Estimates from a network trained on simulations for known or invented materials:

At the ML-r2SCAN and r2SCAN+rVV10 level, BiAsO3 (space group P21/c) shows an electronic part of the polarisability (αel) of 10.3 Å³ per formula unit. According to ML-r2SCAN+U, O6 S1 Sc2 Sn1 Sr2 (space group No. 12) has a birefringence Δn at 589 nm of 0.100. At the ML-r²SCAN level, Pt1 Sn1 Zr1 (space group No. 74) shows a TD of 292 K. At the ML-r²SCAN level, Rh2 Zn5 (space group No. 190) shows a maximum ρλ over the transport axes of 19.4 ×10⁻¹⁶ Ω m². At the ML-r²SCAN level, Cu1 F10 Fr1 Pd1 (space group No. 166) shows a r2SCAN Eg w/o SOC of 1.05 eV. According to ML-r²SCAN, Mg2 Se4 Zr1 (space group No. 91) has a C33 of 75 GPa. According to ML-r²SCAN, La3 O10 Te2 (space group No. 11) has a density of 6.26 g/cc. According to ML-r2SCAN+U, Cu4MnBr6F (space group P3m1) has a degree of spin polarisation at the Fermi energy of 98 %.